| compound | symmetry | case | method | remark | ε(+/0) − Ev [eV] |
|---|---|---|---|---|---|
| La3MoO6 | C2, no. 5 | O-site Cl | ML-r2SCAN with HSE06 band edges | further charges may be stable | 1.93 |
| In7TlO12 | C2/c, no. 15 | Tl-site Zr | ML-HSE06 | further charges may be stable | 2.18 |
| In3AsSe3 | Cm, no. 8 | Se-site S | ML-DD-RSH-CAM | further charges may be stable | 0.13 |
| InGaO3 | P6_3/mmc, no. 194 | Cu interstitial | ML-HSE06 | further charges may be stable | 3.29 |
| ZnGeN2 | Pna2_1, no. 33 | antisite Zn on the Ge sublattice | ML-HSE06 | further charges may be stable | 0.42 |
| CdIr2S4 | Fd-3m, no. 227 | S-site In | ML-HSE06 | further charges may be stable | 0.84 |
| MgGa2GeN4 | I-42m | Si on Ga's site | ML-DD-RSH-CAM | further charges may be stable | 4.04 |
| AgIn5S8 | F-43m, no. 216 | In-site Sn | ML-r2SCAN with HSE06 band edges | further charges may be stable | 0.90 |
| AlN | P6_3mc, no. 186 | Al-site Nd | ML-HSE06 | further charges may be stable; 4f levels left out | 0.43 |
| LiMgScTeSe2 | R3m | interstitial Se | ML-r2SCAN+rVV10 with HSE06 band edges | further charges may be stable | 0.04 |
| majindeite (Mg2Mo3O8) | - | Mo-site Re | ML-HSE06 | further charges may be stable | 1.25 |
| Ba2ZrS4 | Pnma, no. 62 | H interstitial | ML-DD-RSH-CAM | further charges may be stable | 2.66 |
| Bi2CaO6 | P4_2/mnm, no. 136 | Bi self-interstitial | ML-r2SCAN with HSE06 band edges | further charges may be stable | 1.11 |
| CaMg4Os2H13 | P6_3/mmc, no. 194 | Ca self-interstitial | ML-HSE06 | further charges may be stable | 3.31 |
| HgP2 | P4_32_12, no. 96 | missing P atom | ML-HSE06 | further charges may be stable | 0.62 |
| SrY2Si3O10 | P-1, no. 2 | Y-site Ti | ML-HSE06 | further charges may be stable | 3.47 |
| V3Ni5Sb5 | C2, no. 5 | missing Sb atom | ML-r2SCAN+rVV10 with HSE06 band edges | further charges may be stable | 0.40 |
| Ag7VS6 | Pc, no. 7 | vanadium-site Fe | ML-r2SCAN with HSE06 band edges | further charges may be stable | 0.39 |
| La2WO6 | P212121 | interstitial H | ML-r2SCAN with HSE06 band edges | further charges may be stable | 3.79 |
| V3Ga3Sb2Te10As2 | P2_1/m, no. 11 | missing Sb atom | ML-HSE06 | further charges may be stable | 0.14 |
| ZnPbBr6 | R-3 | interstitial Br | ML-HSE06 | further charges may be stable | 1.18 |
| ordered In0.5Al0.5P | R3m, no. 160 | missing P atom | ML-HSE06 | further charges may be stable | 1.16 |
| C3H5NS2 | P-1, no. 2 | N self-interstitial | ML-r2SCAN with HSE06 band edges | further charges may be stable | 0.83 |
| Mg2SnGeN4 | Pmn2_1, no. 31 | Sn-site Nb | ML-HSE06 | further charges may be stable | 2.63 |
| ordered Ga0.5Al0.5As | R3m, no. 160 | Ga-site Si | ML-r2SCAN with HSE06 band edges | further charges may be stable | 1.72 |
| Zn3TeSe2 | Cc, no. 9 | Zn-site Hf | ML-r2SCAN+rVV10 with HSE06 band edges | further charges may be stable | 1.91 |
| Zn4MgSi2N6 | Cc | N vacancy | ML-HSE06 | further charges may be stable | 3.22 |
| Sr5Ga6O14 | Cmc2_1, no. 36 | missing Ga atom | ML-HSE06 | further charges may be stable | 1.48 |
| Bi2SnO4 | P1, no. 1 | missing O atom | ML-HSE06 | further charges may be stable | 0.93 |
| RbLiMoO4 | Cc | interstitial H | ML-HSE06 | further charges may be stable | 4.13 |
| RbBrO4 | Pnma, no. 62 | O-site F | ML-HSE06 | further charges may be stable | 2.26 |
| Ga3TlSnSe7 | P6_3, no. 173 | Ga-site Zr | ML-r2SCAN+rVV10 with HSE06 band edges | further charges may be stable | 1.65 |